tetragonal silver zinc indium telluride (AgZn2InTe4) [I-42m], substitutional tin impurity at the zinc site by an ML model of the study of a defect (r²SCAN, against HSE06's band edges) (remark: further charges may be stable) => mid-gap defect formation energy in the most favourable chemical-potential limit 1.10 eV